Calculated results with some random noise added

## GaN in P63mc, As in interstitial configuration [+3], wurtzite
approximate r2SCAN results
diffusion barrier (within the (0 0 1) plane): 1.17 eV